# Machine-learning estimates (not first-principles results)

Calculations on La$_{3}$Mg$_{2}$NbO$_{9}$ [No. 14] with ML-DFT (r2SCAN) yield an isotopically pure average lattice thermal conductivity at 300 K (r2SCAN, BTE) of 2.8 W/(m K).
With ML-r2SCAN+rVV10, we obtain for LiAlAs$_{4}$ [No. 22] (temperature: 300) an isotopically pure average lattice thermal conductivity at 300 K (r2SCAN, BTE) of 6 W/(m K).
With ML-DFT (r2SCAN), we obtain for Ba$_{3}$Lu$_{2}$O$_{5}$S [No. 123] (at 300 K) a κ$_{lat}$ without phonon-isotope scattering of 2.2 W/(m K).
Calculations on LaPtSbO6 [P312] (temperature: 300) with ML-DFT (r2SCAN) yield an isotopically pure average lattice thermal conductivity at 300 K (r2SCAN, BTE) of 9 W/(m K).
With ML-DFT (r2SCAN), we obtain for Sc$_{3}$FeO$_{6}$ [No. 148] (temperature: 300) an isotopically pure average lattice thermal conductivity at 300 K (r2SCAN, BTE) of 12 W/(m K).
With ML-DFT (r2SCAN), we obtain for Pb$_{2}$Mn$_{5}$O$_{12}$ [No. 2] (temperature: 300) an isotopically pure average lattice thermal conductivity at 300 K (r2SCAN, BTE) of 4 W/(m K).
With ML-r2SCAN+rVV10, we obtain for MnMoS$_{4}$ [No. 187] (at 300 K) a κ$_{lat}$ without phonon-isotope scattering of 69 W/(m K).
Calculations on Ba7Ra7Nb2Cu15O34 [P-1] (at 300 K) with ML-DFT (r2SCAN) yield a κ$_{lat}$ without phonon-isotope scattering of 1.6 W/(m K).
Calculations on CaScAgTe3 [C2] (at a temperature of 300 K) with ML-DFT (r2SCAN) yield a κ$_{lat}$ without phonon-isotope scattering of 0.8 W/(m K).
With ML-DFT (r2SCAN), we obtain for Ca2GaNbO6 [Cm] (at 300 K) a κ$_{lat}$ without phonon-isotope scattering of 4 W/(m K).
With ML-DFT (r2SCAN), we obtain for TlScMo$_{2}$O$_{8}$ [No. 164] (at 300 K) a κ$_{lat}$ without phonon-isotope scattering of 1.0 W/(m K).
Calculations on B$_{4}$As$_{3}$P [No. 7] with ML-DFT (r2SCAN) yield an isotopically pure average lattice thermal conductivity at 300 K (r2SCAN, BTE) of 262 W/(m K).
With ML-r2SCAN+rVV10, we obtain for ZnIn4P4Te [R3m] (at 300 K) a κ$_{lat}$ without phonon-isotope scattering of 13 W/(m K).
Calculations on LiAlF$_{4}$ [No. 60] (at 300 K) with ML-DFT (r2SCAN) yield a κ$_{lat}$ without phonon-isotope scattering of 5 W/(m K).
Calculations on BaSr$_{7}$MnTi$_{7}$O$_{24}$ [No. 160] (at 300 K) with ML-r2SCAN+U yield a κ$_{lat}$ without phonon-isotope scattering of 4 W/(m K).
With ML-DFT (r2SCAN), we obtain for LiFeAs [No. 61] (at 300 K) a κ$_{lat}$ without phonon-isotope scattering of 4 W/(m K).